Estimates, from a fitted model

# ML-estimated linear coefficient of thermal expansion [ppm/K]; ML-estimated highest optical phonon frequency [meV]; ML-estimated total thermal conductivity [W/(cm K)]
Ge136Sr24 15.1 28.6 0.060
FeHfMnNi (Fm-3m) 11.2 33.7 0.144
Zn2.99Y0.01Sb2 17.8 23.8 0.0188
Au4La8O27Tm6 9.4 81.7 0.0235
Ru13Y57 11.2 22.0 0.0200
Gd2MoS6 11.8 54.6 0.0189
I4Se 42.9 27.3 0.0062
As5GaMg6 14.1 38.6 0.0256
BC4SbTi6 9.2 97.8 0.229
LiLa(CS3)2 (C2/c) 19.5 140 0.0126
ClO19Pr2Sb6Y 7.9 101 0.0284
Cs2Ga6Si3Te14 16.9 52.4 0.0083
BiCrTe0.2S0.8O6 8.1 139 0.0201
Cr2InK3O15Te2 18.3 117 0.0188
Ag2GeS4Zn 6.6 48.9 0.0074
As2Ca3Dy2EuO12 7.1 103 0.0330
ordered Si0.5Ge0.5O2 9.4 134 0.081
La1.92Nd0.08C2.931 (I-43d) 9.9 143 0.0280
Eu0.95Zn1.2Se0.8P2 11.8 42.1 0.0226
ErK3S11TiW2 20.5 61.6 0.0088
O19Ru6Sm4 7.5 84.2 0.0391
B2CV5 7.6 101 0.416
Hf5GeB2 7.8 65.6 0.138
La6Si2Ta 9.8 29.0 0.0171